{"formula": "monoclinic C5ScTi5", "sg": "C2/m, monoclinic", "xc": "ML-r2SCAN", "average elastic wave velocity vm [km/s]": 6.46}
{"formula": "SrSiO3", "sg": "P-1", "case": "Ge on O's site", "xc": "ML-r2SCAN with HSE06 band edges", "remark": "further charges may be stable", "(0/−1) CTL below the CBM [eV]": 2.11}
{"formula": "orthorhombic Lu2SSe2", "sg": "Immm, orthorhombic", "xc": "ML-r2SCAN", "dimensionless Fröhlich hole–phonon coupling constant": 1.27}
{"formula": "tetragonal ordered Rb0.5Li0.5GaTe2", "sg": "I-4, tetragonal", "xc": "ML-r2SCANh", "atomic volume [Å^3/atom]": 34.0}
{"formula": "cubic AgMnSi8", "sg": "Pm-3m, cubic", "xc": "ML-r2SCAN", "maximum magnetic moment on an individual atom [μB]": 2.10}
{"formula": "monoclinic bismuth arsenate", "sg": "P21/c, monoclinic", "case": "As_i", "xc": "ML-HSE06", "remark": "further charges may be stable", "(+1/0) CTL below the CBM [eV]": 1.69}
{"formula": "hexagonal Hf5InSb3", "sg": "P63/mcm, hexagonal", "xc": "ML-r2SCAN", "λ at the reflectance dip [nm]": 420}
{"formula": "SrBeAl(BO3)2F", "sg": "R3", "xc": "ML-r2SCAN", "net magnetic moment μ [μB/atom]": 0.000}